| Compound | Theory | Interface energy [J/m²] |
|---|---|---|
| TiZn₂/BeTe(001) interface | ML-DFT-r2SCAN | 0.70 |
| Y on AlGaAs2(110) | ML-DFT-r2SCAN | -2.97 |
| CaAg/CdZnTe₂(001) interface | ML-DFT-r2SCAN | -1.76 |
| TiAl/GaN(101̄0) interface | ML-DFT-r2SCAN | -0.27 |
| PtBi/InAs(100) interface | ML-DFT-r2SCAN | 0.55 |
| VPt₂/SiGe(100) interface | ML-DFT-r2SCAN | -0.18 |
| YGa6 on Cd2SeTe(001) | ML-DFT-r2SCAN | -0.35 |
| Ni₄B₃/GaN(0001̄) interface | ML-DFT-r2SCAN | 1.82 |
| NiB/GaSb(110) interface | ML-DFT-r2SCAN | 0.70 |
| CoAl/diamond(111) interface | ML-DFT-r2SCAN | 3.51 |
| YPd₃/GaP(100) interface | ML-DFT-r2SCAN | 0.27 |
| Au₃Cu/AlGaSb₂(110) interface | ML-DFT-r2SCAN | 0.27 |
| Ti₃SiC₂/c-BN(001) interface | ML-DFT-r2SCAN | 0.65 |
| Er₅Ga₃/Ge(111) interface | ML-DFT-r2SCAN | -0.96 |
| Mo₃Ga/ZnS(110) interface | ML-DFT-r2SCAN | 1.55 |
| Fe on In2AsP(001) | ML-DFT-r2SCAN | 2.72 |
| Er5Si3 on Si(111), with segregated Mg | ML-DFT-r2SCAN | 0.48 |
| LaZn/Ge(111) interface | ML-DFT-r2SCAN | -1.31 |
| MgGa2 on GaAs(110) | ML-DFT-r2SCAN | 0.57 |
| CuGa₂/SiGe(100) interface | ML-DFT-r2SCAN | 0.77 |
| V2C on GaP(001) | ML-DFT-r2SCAN | 1.18 |
| Ti₃AlC₂/BAs(110) interface | ML-DFT-r2SCAN | -0.78 |
| ErPt₃/SiGe(110) interface | ML-DFT-r2SCAN | -0.16 |
| Er/InAlAs₂(001) interface | ML-DFT-r2SCAN | -2.90 |